Estimates, from a fitted model

Columns: ML-estimated hardness [gigapascals]; ML-estimated melting point [K]; ML-estimated volume per atom [Å³/atom]
Mo11.76Co1.24: 6.8 2256 15.14
Fe6 Y1: 4.87 1604 14.14
cobalt(III) oxide: 16.4 1777 8.95
O1 Se3 Sr4: 2.16 2011 27.0
Hf1 Ti2: 2.76 1864 19.28
ErMg2Bi2: 2.23 1298 28.9
Ti0.97Mo0.03C: 30.3 3268 10.56
Co1 Li1 Mn2 Si2: 8.0 1322 12.48
As1 Hf2: 7.2 2449 19.16
GaCaBr0.02O1.98: 6.3 1805 13.83
La2 S3 Sn2 Te2: 1.48 1380 28.1
B4 F1 Fe2: 15.3 1774 8.19
P0.33W0.67B2: 23.2 2433 8.95
Ti0.84Sb1.16: 4.57 1382 21.5
Cr2 N2 Sr1: 8.7 1918 13.28
Dy6Bi23: 0.80 903 30.7
Mo0.8O0.2Rh: 6.9 1925 13.74
Ti0.36W0.64C: 29.7 3040 10.25
Ge2 O2 Y1: 5.8 1446 16.41
K4 Re6 Si11: 7.9 1591 19.32
Fe3B0.9Ni0.1: 10.3 1594 10.14
Yb0.92Ce0.08B12: 29.2 2370 8.04
Mg1.9Hg0.1Ir5SB2: 10.7 1841 13.14
Cd21 Ga25: 1.51 406 20.4
C6 Er2 Ru2 Si3: 12.1 1934 12.46
CsMgAs: 2.26 1280 31.0
Os12 Re1: 7.2 3152 14.05
B6 Fe2 La5: 8.2 1587 17.36
C3 Cr1 Nb4: 11.8 2618 12.21
Co2 Rh1: 1.80 1694 12.16
PNbTaTiZrC5: 24.8 2705 11.32
SrCdSn: 1.73 1212 29.1